# ML estimates for materials that may not exist (not simulated directly)

ML-r2SCAN run on CuCaLa2In4 (R-3m) finished: G-modulus = 21.4 GPa
ML-r2SCAN run on Y4Al2Fe3Co3F4 (I-4m2) finished: predicted band gap = 0.00 eV
ML-r2SCAN run on AuSn2Bi (Cmcm), (010) surface finished: surface energy γ = 0.34 J m-2
ML-r2SCAN run on Sc4CuZnAl2 (Imm2), (100) surface finished: work function = 3.79 eV
ML-HSE06 run on Zn2TeS (Cm), Ni_Zn defect (remark: further charges may be stable) finished: charge-state transition level (+/0) referenced to the VBM = 0.01 eV
ML-r2SCAN run on ScPd2Ga/aluminum nitride (000-1) finished: interface energy E_int = 1.42 J m-2
ML-HSE06 run on La2AlP3 (C2/c), P_Al defect (remark: further charges may be stable) finished: charge-state transition level (0/-) referenced to the VBM = 1.21 eV
ML-r2SCAN run on CoBe2F6 (R-3), neutral V_Co defect, under cobalt-rich conditions finished: formation energy E_f = 5.37 eV